# Learned estimates of DFT results for real and hypothetical materials (not simulated directly)

Calculations on SrRhO₄ (C2/m) with ML-r2SCAN and r2SCAN+rVV10 yield an ε_inf of 8.0.
Calculations on an IrNi/a-ZrO₂ gate stack with ML-r2SCAN (remark: a learned potential made the glass) yield a rigid work of separation of 2.1 J m-2.